README: all listed values are machine-learned estimates of what the stated method would give and should not be cited as calculations or measurements. Some random noise has been added.

Estimated binding energy (energy released when two neutral defects form a neutral pair) for one Pd atom in place of a host Si atom and one As atom in place of a host Ge atom on neighbouring sites in SiGe, ordered as zinc blende (the real alloy is random) (ML-predicted HSE06): about 1.92 eV.
The ML-predicted HSE06 prediction for the incremental binding energy (separate cluster and interstitial minus the combined complex, all neutral) of one Co atom in an interstitial position attached to the vacancy-centred In3V cluster in Ge (Fd-3m) is 1.53 eV.
Applied to the nearest-neighbour pair of one Co atom in place of a host Si atom and the Sr-on-Ge substitution in SiGe, ML-predicted HSE06 gives the binding energy (cost of moving the two defects far apart, all species neutral) as about 1.77 eV.
For reference, the ML-predicted HSE06 defect-pair binding energy for SiGe, ordered as zinc blende (the real alloy is random) with one As atom in place of a host Si atom sitting right next to the Pd_Si substitutional defect (remark: all defects neutral) is about 1.60 eV.
For reference, the ML-predicted HSE06 neutral-pair binding energy (positive when the pair is more stable than its separate neutral parts) for interstitial Ni in the first coordination shell of a single H interstitial in Si (Fd-3m) is 1.3 eV.
When a single Mn interstitial bound to a dopant-vacancy complex of composition Se3V in germanium (remark: all defects neutral) is treated with ML-predicted HSE06, the interstitial-to-cluster binding energy is about 2.1 eV.
Q: What is the ML-predicted HSE06 pair binding energy (neutral charge states, negative if unbound) for SiGe, ordered as zinc blende (the real alloy is random) containing O substituting for Si and O occupying one Si site as nearest neighbours? A: about 1.17 eV.
The binding energy obtained with ML-predicted HSE06 for one As atom in place of a host Ge atom and Mg on the Ge sublattice side by side in Ge (Fd-3m) (remark: all defects neutral) is about 1.8 eV.
The entry for a single N atom replacing Si paired with vanadium on the Ge sublattice at nearest-neighbour distance in SiGe, ordered as zinc blende (the real alloy is random) records the ML-predicted HSE06 neutral complex binding energy as 2.10 eV.
For Ru occupying one Ge site directly beside substitutional La on the Ge site in SiGe, ordered as zinc blende (the real alloy is random) (remark: all defects neutral), the defect-defect binding energy at the ML-predicted HSE06 level of theory is 0.7 eV.
The ML-predicted HSE06 prediction for the incremental binding energy (separate cluster and interstitial minus the combined complex, all neutral) of F at an interstitial site attached to a vacancy decorated with two C on adjacent substitutional sites in silicon is 2.7 eV.
Within ML-predicted HSE06, the attachment energy (one extra neutral interstitial joining a neutral cluster, positive if bound) for Si (Fd-3m) containing an extra Co atom between lattice sites attached to a monovacancy with one B substituted in its first shell comes to 4.1 eV.
With exchange and correlation described by ML-predicted HSE06, the binding energy (neutral pair relative to its separate neutral parts, positive if bound) for the nearest-neighbour pair of the Zr-on-Si substitution and Au on the Si sublattice in Si is 1.0 eV.
ML-predicted HSE06 | silicon containing one Au atom in an interstitial position attached to a vacancy with four Te on neighbouring lattice sites | attachment energy (one extra neutral interstitial joining a neutral cluster, positive if bound) | 0.94 eV
Modelling the Cl interstitial trapped by a complex of one vacancy and two Al on adjoining lattice sites in germanium (remark: all defects neutral) with ML-predicted HSE06, one finds that the incremental interstitial binding energy is about 3.8 eV.
In this work, the pair binding strength (energy by which the neutral pair lies below its separate neutral constituents) for an extra N atom between lattice sites adjacent to one Ta atom in place of a host Ge atom in germanium at the ML-predicted HSE06 level is 3.3 eV.
Next is the Si_Ge substitutional defect as a nearest neighbour of Cr at a site normally held by Ge in germanium, where ML-predicted HSE06 puts the binding energy (neutral pair relative to its separate neutral parts, positive if bound) at about 0.33 eV.
The total complex binding energy (summed formation energies of the neutral constituents minus that of the neutral cluster) that ML-predicted HSE06 assigns to the In2SiV cluster in germanium is 2.0 eV.
